Output of a DFT surrogate for known or invented materials (not calculations)

We ran ML-r²SCAN+rVV10 on amorphous Al90Ga10 oxynitride with 33% N (remark: a learned potential made the glass) and found that its modulus of elasticity is 182 GPa.